{"formula": "ordered Ba₀.₂₅Sr₀.₂₅Ca₀.₅", "sg": "P4mm", "xc": "ML-r2SCAN", "estimated band gap Eg [eV]": 0.00}
{"formula": "V₂N (divanadium nitride)", "sg": "P3̄1m", "case": "(101̄1) surface plane", "xc": "ML-r2SCAN", "electron work function [eV]": 3.29}
{"formula": "Nb₂OF₈", "sg": "P2/c", "xc": "ML-r²SCAN+rVV10", "electron effective mass [m_0]": 8.6}
{"formula": "NaSiAsTe", "sg": "Pca2₁", "case": "As–Si antisite pair, charge: 0", "xc": "ML-r2SCAN", "defect formation energy E_form of a closely spaced antisite pair [eV]": 1.66}
{"formula": "LuCoAg₅", "sg": "P4/mmm", "xc": "ML-r2SCAN", "electron-phonon resistivity at 300 K [μΩ·cm]": 13.9}
{"formula": "Hf2NbMn9", "sg": "R-3m", "case": "(0001) surface", "xc": "ML-r2SCAN", "electron work function [eV]": 3.60}
{"formula": "Cs₄NaLu₂AgBr₁₂", "sg": "P3m1", "xc": "ML-r2SCAN", "bulk modulus B0 [GPa]": 16.7}
{"formula": "BaTe (100) [Fm3̄m]/SrS (100) [Fm3̄m] interface", "xc": "ML-r²SCAN+rVV10", "remark": "this method failed a lab check", "work of separation (WoS) [J m⁻²]": 0.52}
{"formula": "Rb₂LaSbSe₂Te₂", "sg": "C2/m", "xc": "ML-r2SCAN", "ion-clamped dielectric constant (r²SCAN)": 7.65}
{"formula": "Y6RhAu5", "sg": "Immm", "case": "(101) surface", "xc": "ML-r²SCAN+rVV10", "electron work function [eV]": 3.14}
{"formula": "Na₂YTm₆ScAg₆Se₁₆", "sg": "P1̄", "xc": "ML-r2SCAN", "shear modulus [GPa]": 25.6}
{"formula": "Ti₃SnP₄(100) surface", "sg": "Pm3̄m", "xc": "an ML model of the study of adsorption in HSE06+D4 (starting from r²SCAN's structures)", "E_ads of OH (HSE06+D4) [eV]": -0.47}
{"formula": "film of ErSi on AlP (001)", "xc": "ML-r2SCAN", "interfacial energy per unit area (γ_int) [J m⁻²]": 0.04}
{"formula": "PbF₂ (111) [Fm3̄m]/KBr (100) [Fm3̄m] heterojunction", "xc": "ML-r²SCAN+rVV10 with HSE06 band edges", "Ev(film) - Ev(substrate) [eV]": -0.63}
{"formula": "Sr₃Zn₃Ga₈", "sg": "Immm", "xc": "ML-r2SCAN", "estimated band gap Eg [eV]": 0.00}
{"formula": "SrSn₀.₂₅Zr₀.₇₅O₃/Ba₀.₅Ca₀.₅Zr₀.₂₅Hf₀.₇₅O₃ on PbSnO₃(001)", "xc": "an ML model of a dielectric-dependent hybrid+SOC", "remark": "this method failed a lab check", "Ec(second layer) - Ec(first layer) [eV]": -0.37}